Task: estimate the ML-r2SCAN meta-GGA result for Sc5Zr (space group Cmmm, orthorhombic).
Answer: G 32 GPa

Q: What does ML-DD-RSH-CAM give for F replacing O in Sr6Pd5O15 (space group C2, monoclinic) (remark: further charges may be stable)?
A: The (0/+1) donor level above the valence band is 1.7 eV.

Task: estimate the ML-r²SCAN with HSE06 band edges result for HfNi2Ga on ZnS (001) (remark: this method failed a lab check).
Answer: n-type Schottky barrier height 1.0 eV

Task: estimate the ML-r2SCAN meta-GGA result for ScInBN (space group P4/nmm).
Answer: predicted bandgap 0.0 eV

Task: estimate the ML-r²SCAN+rVV10 with HSE06 band edges result for Fm-3m PbS(100) on P21/m TiS3(001).
Answer: valence band offset E_v(PbS) − E_v(TiS3) 1.0 eV

Q: What does ML-r2SCAN meta-GGA give for Pd8ZnAl2(101) (space group C2/m, monoclinic)?
A: The surface formation energy is 1.6 J/m².

Q: What does ML-r2SCAN meta-GGA give for Ca2LaGa4AgRh16 (space group Imm2, orthorhombic)?
A: The predicted bandgap is 0.0 eV.

Q: What does ML-r²SCAN+rVV10 give for amorphous Si16C54H30 (at.%, 2.417 g/cc) (remark: a learned potential made the glass)?
A: The formation energy relative to the pure elements is 0.3 eV atom⁻¹.

Q: What does ML-r2SCAN meta-GGA give for BaBiNbO5 (space group P-1, triclinic)?
A: The high-frequency relative permittivity is 4.0.

Task: estimate the ML-r²SCAN+rVV10 result for Cs2NpPa3O12 (space group P312, trigonal).
Answer: predicted bandgap 1.2 eV

Task: estimate the ML-HSE06 hybrid DFT result for amorphous Ta54Si27Y14Ti5 oxynitride with 31% N (remark: a learned potential made the glass).
Answer: predicted electronic gap counting tail states 3.4 eV

Q: What does ML-r²SCAN+rVV10 with HSE06 band edges give for 1L antimonene supported on Ir (100) (remark: this method failed a lab check)?
A: The n-type Schottky barrier height is 1.0 eV.

Task: estimate the ML-r²SCAN+U result for K6MnTe4O16(112) (space group I-4m2, tetragonal) (from the bulk band edges).
Answer: VBM depth below vacuum 4.5 eV

Task: estimate the ML-HSE06 with spin–orbit coupling result for the ZnxCd1−xSe (x = 0.1875)/GaAs1−xSbx (x = 0.625) interface, (001) orientation, at the in-plane lattice constant of Si0.96875Sn0.03125 (remark: this method failed a lab check).
Answer: conduction band offset E_c(GaAs0.375Sb0.625) − E_c(Zn0.1875Cd0.8125Se) 0.6 eV

Q: What does ML-r2SCAN meta-GGA give for amorphous (In2O3)0.724(SnO2)0.103(HfO2)0.086(ZnO)0.086 (remark: a learned potential made the glass)?
A: The ε_s is 16.

Task: estimate the ML-r²SCAN+rVV10 result for C10H6CuN4ZnS4 (space group P42/mmc).
Answer: conduction-band effective mass 21 m_0